Learned estimates of DFT results for real and hypothetical materials (not simulated directly).

Q: What does ML-r2SCAN give for Ce2Ac2S7 (Fd-3m) (remark: without LO-TO splitting)?
A: The top optical phonon is 318 cm-1.

Q: What does ML-r2SCAN give for Y3MgRu2 (#123) (remark: without LO-TO splitting)?
A: The top optical phonon is 226 cm-1.

Q: What does ML-r2SCAN give for ScRuGa2 (#63) (remark: without LO-TO splitting)?
A: The top optical phonon is 256 cm-1.

Task: estimate the ML-r2SCAN result for NaTlO (#186) (remark: without LO-TO splitting).
Answer: top optical phonon 384 cm-1

Q: What does ML-r2SCAN+U give for Hf2VFeNiAs4O20 (#4) (remark: without LO-TO splitting)?
A: The top optical phonon is 982 cm-1.

Q: What does ML-r2SCAN+rVV10 give for ZnCd8HgSe5S5 (P-1) (remark: without LO-TO splitting)?
A: The top optical phonon is 294 cm-1.

Q: What does ML-r2SCAN+rVV10 give for Rb2AgAs (Cmcm) (remark: without LO-TO splitting)?
A: The top optical phonon is 215 cm-1.

Q: What does ML-r2SCANh give for Na5ReN4 (#59) (remark: without LO-TO splitting)?
A: The top optical phonon is 955 cm-1.

Q: What does ML-r2SCAN+rVV10 give for MgIn2Se4 (magnesium indium selenide) (#82) (remark: without LO-TO splitting)?
A: The top optical phonon is 282 cm-1.

Q: What does ML-r2SCAN+U give for MoO2F (#15) (remark: without LO-TO splitting)?
A: The top optical phonon is 883 cm-1.

Q: What does ML-HSE06 give for PbSm2ZrO7 (P4122) (remark: without LO-TO splitting)?
A: The top optical phonon is 709 cm-1.

Q: What does ML-r2SCAN give for MgAg2Se2 (#139) (remark: without LO-TO splitting)?
A: The top optical phonon is 254 cm-1.

Task: estimate the ML-r2SCAN result for FeCo2B (#62) (remark: without LO-TO splitting).
Answer: top optical phonon 626 cm-1

Q: What does ML-r2SCAN+U+rVV10 give for BiOI3 (#5) (remark: without LO-TO splitting)?
A: The top optical phonon is 578 cm-1.

Q: What does ML-r2SCAN0 give for BeRe2O8 (beryllium perrhenate) (#164) (remark: without LO-TO splitting)?
A: The top optical phonon is 1124 cm-1.

Q: What does ML-r2SCANh give for BAl3As4 (#38) (remark: without LO-TO splitting)?
A: The top optical phonon is 568 cm-1.

Task: estimate the ML-r2SCAN result for SrPdGe3 (#107) (remark: without LO-TO splitting).
Answer: top optical phonon 213 cm-1

Task: estimate the ML-r2SCAN result for ScPN4·2H2O (P21/c) (remark: without LO-TO splitting).
Answer: top optical phonon 3536 cm-1

Task: estimate the ML-r2SCAN result for Zr2Mn10Nb4Cr (#162) (remark: without LO-TO splitting).
Answer: top optical phonon 355 cm-1

Q: What does ML-r2SCAN give for Ge3CO8 (P3221) (remark: without LO-TO splitting)?
A: The top optical phonon is 1434 cm-1.

Q: What does ML-r2SCAN+U give for Ba3Co10O17 (R-3m) (remark: without LO-TO splitting)?
A: The top optical phonon is 687 cm-1.

Q: What does ML-r2SCAN give for Cu2ZnSiSe4 (I-4) (remark: without LO-TO splitting)?
A: The top optical phonon is 393 cm-1.

Task: estimate the ML-r2SCAN+rVV10 result for C22H18N4O4 (#2) (remark: without LO-TO splitting).
Answer: top optical phonon 3231 cm-1

Q: What does ML-r2SCAN give for PtCr2 (#139) (remark: without LO-TO splitting)?
A: The top optical phonon is 259 cm-1.